Estimates for ideal, clean interfaces

At the estimated r2SCAN+rVV10 level, Ti4O5(101) with a CoSi2(111) overlayer shows a work of separation per unit area of 3.66 J m-2.

At the estimated r2SCAN+rVV10 level, P-3m1 CaMg2Sb2(0001) on Cmcm AgCuS(001) shows a work of separation per unit area of 1.14 J m-2.

According to estimated r2SCAN+rVV10, Fd-3m LiGa(111) on P63/mmc Pm(0001) has a work of separation per unit area of 1.64 J m-2.

At the estimated r2SCAN+rVV10 level, BaI2(100) with a Nb5N6(10-10) overlayer (remark: this method failed a lab check: work of separation) shows a work of separation per unit area of 0.92 J m-2.

According to estimated r2SCAN+rVV10, WC(10-10) with a Pt2Si3(0001) overlayer has a work of separation per unit area of 3.04 J m-2.

According to estimated r2SCAN+rVV10, the K(110)/BeO(10−10) (wurtzite type) interface (remark: this method failed a lab check: a work of adhesion's change between two substrates) has an interface separation energy of 0.41 J m-2.

According to estimated r2SCAN+rVV10, CaGeN2(001) with a TiAl3(001) overlayer (remark: this method failed a lab check: work of separation) has a work of separation per unit area of 2.7 J m-2.

At the estimated r2SCAN+rVV10 level, ZrSi2(010) with a Hf3AlN(001) overlayer shows a work of separation per unit area of 3.55 J m-2.

According to estimated r2SCAN+rVV10, P63/mmc Nb2AlC(0001) on Pm-3m CuAu3(100) has a work of separation per unit area of 4.28 J m-2.

According to estimated r2SCAN+rVV10, K(110) on PbF2(110) (fluorite structure) (remark: this method failed a lab check: a work of adhesion's change between two substrates) has an interface separation energy of 0.49 J m-2.

According to estimated r2SCAN+rVV10, SnO2(110) with a Nb3S4(10-10) overlayer (remark: this method failed a lab check: work of separation) has a work of separation per unit area of 1.59 J m-2.

At the estimated r2SCAN+rVV10 level, KPrS2(10-14) with a 1T'-MoTe2(001) overlayer (remark: this method failed a lab check: work of separation) shows a work of separation per unit area of 0.36 J m-2.

At the estimated r2SCAN+rVV10 level, the Cu(111)/LaInO3(010) (orthorhombic perovskite type) interface (remark: this method failed a lab check: a work of adhesion's change between two substrates) shows an interface separation energy of 2 J m-2.

At the estimated r2SCAN+rVV10 level, P4/nmm Ta2Se(001) on P42/mnm MoO2(001) shows a work of separation per unit area of 1.06 J m-2.

According to estimated r2SCAN+rVV10, Te3SeO8(001) with a FeAl6(001) overlayer (remark: this method failed a lab check: work of separation) has a work of separation per unit area of 1.18 J m-2.

According to estimated r2SCAN+rVV10, Cu3TaS4(110) with a BeTe(110) overlayer has a work of separation per unit area of 0.74 J m-2.

According to estimated r2SCAN+rVV10, Cu3Au(100) with an YB12(100) overlayer has a work of separation per unit area of 3.51 J m-2.

At the estimated r2SCAN+rVV10 level, SrMg2As2(0001) with a TaNi3(100) overlayer (remark: this method failed a lab check: work of separation) shows a work of separation per unit area of 1.76 J m-2.

According to estimated r2SCAN+rVV10, SrSn(001) with a LaMg2(100) overlayer has a work of separation per unit area of 1.29 J m-2.

According to estimated r2SCAN+rVV10, SrMg2N2(10-11) with a tetragonal GeO2(100) overlayer has a work of separation per unit area of 0.99 J m-2.

According to estimated r2SCAN+rVV10, TaAs2(10-1) with a FePd(001) overlayer has a work of separation per unit area of 2.76 J m-2.

According to estimated r2SCAN+rVV10, Im-3m Li(100) on I4/mmm WSi2(001) has a work of separation per unit area of 2.21 J m-2.

At the estimated r2SCAN+rVV10 level, Pb(001) on ZnWO4(010) (wolframite structure) (remark: this method failed a lab check: a work of adhesion's change between two substrates) shows an interface separation energy of 0.43 J m-2.

At the estimated r2SCAN+rVV10 level, TiH2(101) with a La2BiO2(103) overlayer shows a work of separation per unit area of 1.17 J m-2.

At the estimated r2SCAN+rVV10 level, Ca2Si(001) with a LiPb(10-11) overlayer (remark: this method failed a lab check: work of separation) shows a work of separation per unit area of 1.1 J m-2.

According to estimated r2SCAN+rVV10, BaMoO3(100) with a Fe(110) overlayer has a work of separation per unit area of 2.83 J m-2.

At the estimated r2SCAN+rVV10 level, B6O(01-12) with a LiPb(01-12) overlayer (remark: this method failed a lab check: work of separation) shows a work of separation per unit area of 2.04 J m-2.

According to estimated r2SCAN+rVV10, BaPd(010) with an AlB2(10-11) overlayer has a work of separation per unit area of 1.37 J m-2.

At the estimated r2SCAN+rVV10 level, P42/nmc HfO2(001) on Pm-3m CsCl(110) shows a work of separation per unit area of 0.45 J m-2.

According to estimated r2SCAN+rVV10, Pnma Ni2Si(100) on I4/mcm Ta2Ni(110) has a work of separation per unit area of 5.05 J m-2.

At the estimated r2SCAN+rVV10 level, MgBr2(0001) with an IrO2(110) overlayer (remark: this method failed a lab check: work of separation) shows a work of separation per unit area of 0.33 J m-2.

At the estimated r2SCAN+rVV10 level, Fdd2 Sr3P4(010) on P4/nmm BiOF(001) shows a work of separation per unit area of 0.66 J m-2.